Estimates, from a fitted model

For each compound: ML-estimated elastic constant C12 [gigapascals]; ML-estimated atomic volume [Å^3]
K2TeH6 6.3 18.20
Cs2KIn0.7Y0.3F6 19.6 20.1
PbMg0.55Nb0.45O3 (space group Pm-3m) 80 12.93
Bi4TlBrO9 34.6 16.68
Pb3HgS4 31.2 25.3
LaTeClO3 35.3 18.09
Ta0.64W0.36 (space group Im-3m) 181 17.17
PtLi2I6 13.5 31.8
CrMnSi 86 12.00
Pr2OsO5 (space group I4/m) 99 14.09
BaF1.96Br0.04 40.4 19.88
Mn2K8Te3Br24 12.5 33.1
ErTc (space group Pm-3m) 77 20.2
Al0.624Ga0.176Co6.32W0.88 170 11.57
Ga4C3 (space group R-3m) 103 12.61
ZnRb3Cl5 8.5 31.0
In4Ba4As2O15 68 15.68
AlCoPr 37.3 19.51
Hg2Cr3Sr2C3O13 56 13.55
C3S (space group I41/a) 16.0 15.05
Nb0.096W0.904 193 16.01
SnTl2AsF11 14.0 16.29
Al0.1Fe0.9O 127 10.20
MgS3N 25.1 19.39